Machine-learning estimates, not calculations

formula & functional & remark & interfacial work of separation [J/m²] \\
\hline
KNdS$_{2}$(0001)/WS$_{2}$(0001) interface & ML-estimated r2SCAN+rVV10 & - & 0.23 \\
SiSe$_{2}$(010)/Sb$_{2}$Se$_{3}$(100) interface & ML-estimated r2SCAN+rVV10 & - & 0.15 \\
Zr$_{5}$Te$_{6}$(11$\bar{2}$0)/V$_{3}$Sb(100) interface & ML-estimated r2SCAN+rVV10 & - & 2.61 \\
Be(0001) bonded to W-terminated WC(0001) & ML-estimated r2SCAN+rVV10 & this method has passed no lab check, and failed one on pairs that react & 4.58 \\
Ir$_{2}$P(110)/PtSi(101) interface & ML-estimated r2SCAN+rVV10 & - & 3.47 \\
CuInS$_{2}$(101)/AgCoO$_{2}$(10$\bar{1}$0) interface & ML-estimated r2SCAN+rVV10 & - & 0.85 \\
Bi$_{4}$Si$_{3}$O$_{12}$(100)/CsCuO(100) interface & ML-estimated r2SCAN+rVV10 & - & 0.73 \\
TiSe$_{2}$(0001)/AlP(111)B interface & ML-estimated r2SCAN+rVV10 & this method failed a lab check: work of separation & 0.19 \\